crystal; symmetry; case; theory; formation enthalpy [eV]
TlS; P63/mmc; neutral S vacancy, S-rich; ML-r2SCAN+D4; 1.09
Sr2ZnIn8; P4/mmm, #123; neutral Zn vacancy defect (VZn), in the zinc-rich limit; ML-DFT (r2SCAN); 0.45
SrY2O4; Pnma; neutral Sr vacancy, Sr-rich; ML-DFT (r2SCAN); 8.51
Nb2PS; Imm2, #44; neutral Nb vacancy defect (VNb), in the niobium-rich limit; ML-r2SCAN+rVV10; 2.29
Fe4GaAl3; Im-3m, #229; neutral Al vacancy defect (VAl), in the aluminum-rich limit; ML-DFT (r2SCAN); 1.98
GdInO3 (gadolinium indate); Pnma, #62; neutral In vacancy defect (VIn), in the indium-rich limit; ML-DFT (r2SCAN); 8.15
Ca3InN3; P21/c; neutral In vacancy, In-rich; ML-DFT (r2SCAN); 3.34
Dy2Ni2Sn; P4/mbm, #127; neutral Dy vacancy defect (VDy), in the dysprosium-rich limit; ML-DFT (r2SCAN); 3.36
Ag4BiTe5; I4/m, #87; neutral Ag vacancy defect (VAg), in the silver-rich limit; ML-r2SCAN+rVV10; 0.60
Ho2CuMnSe5; Cmc21, #36; neutral Ho vacancy defect (VHo), in the holmium-rich limit; ML-DFT (r2SCAN); 6.45
Ti3CrP2N; Fd-3m; neutral N vacancy, N-rich; ML-DFT (r2SCAN); 3.56
Y2RhSb; Amm2, #38; neutral Rh vacancy defect (VRh), in the rhodium-rich limit; ML-DFT (r2SCAN); 1.23
Cu2O(SO4) (copper oxysulfate); Pnnm, #58; neutral S vacancy defect (VS), in the sulfur-rich limit; ML-r2SCAN+rVV10; 8.48
HfSc5Cu4Sn4Rh9; P4/mmm, #123; neutral Rh vacancy defect (VRh), in the rhodium-rich limit; ML-DFT (r2SCAN); 0.71
In4Se3S; P63mc, #186; neutral In vacancy defect (VIn), in the indium-rich limit; ML-r2SCAN+rVV10; 2.52
Cd3MnTe4; I-42m, #121; neutral Te vacancy defect (VTe), in the tellurium-rich limit; ML-r2SCAN+rVV10; 2.96
Co2GaGe2; C2/c, #15; neutral Co vacancy defect (VCo), in the cobalt-rich limit; ML-DFT (r2SCAN); 0.61
Ra2Ru2O7; R-3m, #166; neutral O vacancy defect (VO), in the oxygen-rich limit; ML-r2SCAN+rVV10; 2.68
Lu15YO24; C2; neutral O vacancy, O-rich; ML-DFT (r2SCAN); 6.94
Ti5Te8; C2/m; neutral Te vacancy, Te-rich; ML-DFT (r2SCAN); 2.70
RuS2 (ruthenium disulfide); P42/mnm, #136; neutral S vacancy defect (VS), in the sulfur-rich limit; ML-DFT (r2SCAN); 3.43
AlNbReO6; Cmmm; neutral O vacancy, O-rich; ML-DFT (r2SCAN); 5.13
MnNb2La3; Immm, #71; neutral La vacancy defect (VLa), in the lanthanum-rich limit; ML-DFT (r2SCAN); 1.99
Na5Fe4(PO4)5(SeO4); I-4c2, #120; neutral O vacancy defect (VO), in the oxygen-rich limit; ML-r2SCAN+rVV10; 1.36
Gd2Cr3O12; Pba2; neutral O vacancy, O-rich; ML-DFT (r2SCAN); 3.19
Ga5O6(AsO4); P1, #1; neutral O vacancy defect (VO), in the oxygen-rich limit; ML-DFT (r2SCAN); 2.21
Cs2TlGaF6; Fm-3m, #225; neutral Tl vacancy defect (VTl), in the thallium-rich limit; ML-DFT (r2SCAN); 3.16
CaSc6Se8; Fm-3m, #225; neutral Se vacancy defect (VSe), in the selenium-rich limit; ML-DFT (r2SCAN); 4.40
Mg3ZnCd8O12; P-6m2; neutral O vacancy, O-rich; ML-DFT (r2SCAN); 2.49
Hf2Zn2GeSi; C2/m, #12; neutral Si vacancy defect (VSi), in the silicon-rich limit; ML-DFT (r2SCAN); 1.49
MgIn2SiN4; Pmn21, #31; neutral N vacancy defect (VN), in the nitrogen-rich limit; ML-DFT (r2SCAN); 2.75
La3Ga2CuGe2Se4; P-1, #2; neutral Cu vacancy defect (VCu), in the copper-rich limit; ML-DFT (r2SCAN); 0.40